All results below come from a machine-learned surrogate that estimates what the named method would give; none is a calculation or measurement. Some random noise has been added.

In the ML-HSE06 hybrid DFT description of the Au_i–Zr_Ca complex in fluorite calcium fluoride, the binding energy (positive if they attract) (between neutral defects) is 4.2 eV.
[ML-HSE06 hybrid DFT] The binding energy of the added interstitial for the defect in diamond cubic Si (Fd-3m) made by adding a single oxygen interstitial to a complex of one vacancy and four In on adjoining lattice sites (remark: all defects neutral) is about 1.2 eV.
We consider Pd (001) deposited over 9.5 sulfur atoms per square nanometre on ZnO (10-10) (remark: this method failed a lab check: a work of adhesion's change between two substrates), for which the ML-r²SCAN+rVV10 relaxed film-substrate work of separation is 1.0 J m-2.
At the ML-HSE06 hybrid DFT level, the E_bind (neutral defects, positive means attraction) for an Au interstitial defect neighboring F incorporated on the Ge sublattice in zinc-blende Si0.5Ge0.5 (chemically ordered alloy) is 3.5 eV.
As for an extra chlorine atom between lattice sites trapped by a complex of one vacancy and two S on adjoining lattice sites in diamond-cubic Ge (Fd-3m, no. 227) (remark: all defects neutral), the stepwise interstitial binding energy with ML-HSE06 hybrid DFT comes out at about 2.8 eV.
